# Approximate values from a learned model for known or invented materials

Calculations on non-crystalline Si23.8Al9.4B4.5O49.8N12.5 with ML-r2SCAN+rVV10 (remark: a learned potential made the glass) yield a density of 2.5 g/cm³. Calculations on amorphous Al78Zn17P5 oxide with ML-r2SCAN+rVV10 (remark: a learned potential made the glass) yield a density of 3.4 g/cm³. With ML-r2SCAN+rVV10, we obtain for amorphous Si66Se34 (remark: a learned potential made the glass) a density of 3.2 g/cm³. With ML-r2SCAN+rVV10, we obtain for non-crystalline Si16.4P9.8Ga6.6O67.2 (remark: a learned potential made the glass) a density of 2.6 g/cm³. Calculations on amorphous Si54Sr46 oxynitride with 19% N with ML-r2SCAN+rVV10 (remark: a learned potential made the glass) yield a density of 3.6 g/cm³. Calculations on amorphous Si64B28Mg8 oxynitride with 81% N with ML-r2SCAN+rVV10 (remark: a learned potential made the glass) yield a density of 2.8 g/cm³. With ML-r2SCAN+rVV10, we obtain for non-crystalline germanium-tellurium-selenium-sulfur (43 at.% Ge, 22 at.% Te, 20 at.% Se and 15 at.% S) (remark: a learned potential made the glass) a density of 4.6 g/cm³. With ML-r2SCAN+rVV10, we obtain for (HfO2)0.649(SiO2)0.304(Y2O3)0.047 glass (remark: a learned potential made the glass) a density of 7.0 g/cm³. Calculations on non-crystalline (Zr0.68Si0.22Sn0.1)O2 with ML-r2SCAN+rVV10 (remark: a learned potential made the glass) yield a density of 4.9 g/cm³. Calculations on amorphous Co60Nb15B25 with ML-r2SCAN meta-GGA (remark: a learned potential made the glass) yield a density of 8.3 g/cm³. Calculations on non-crystalline (Si0.55Zr0.45)O2 with ML-r2SCAN+rVV10 (remark: a learned potential made the glass) yield a density of 3.6 g/cm³. Calculations on non-crystalline Zr16.1Al15.1Ti4.7O64.2 with ML-r2SCAN+rVV10 (remark: a learned potential made the glass) yield a density of 4.5 g/cm³. Calculations on non-crystalline La15Nb14.7Y4.4O65.9 with ML-r2SCAN+rVV10 (remark: a learned potential made the glass) yield a density of 5.5 g/cm³. Calculations on amorphous Al74S14Zr12 oxynitride with 30% N with ML-r2SCAN+rVV10 (remark: a learned potential made the glass) yield a density of 3.5 g/cm³. Calculations on amorphous Al64Ta22La14 oxide with ML-r2SCAN+rVV10 (remark: a learned potential made the glass) yield a density of 5.2 g/cm³. Calculations on non-crystalline Ga16.2Mg11.1Zn8.5Sn6.8O57.4 with ML-r2SCAN+rVV10 (remark: a learned potential made the glass) yield a density of 5.1 g/cm³.